Predictions of a model fitted to DFT for known or invented materials (not simulated directly)

ML-r2SCAN with HSE06's shift gives amorphous gallium-aluminum-arsenic-tellurium (15 at.% Ga, 7 at.% Al, 28 at.% As and 50 at.% Te) (remark: a learned potential made the glass; this method failed a lab check) an estimated Tauc optical gap of 0.9 eV.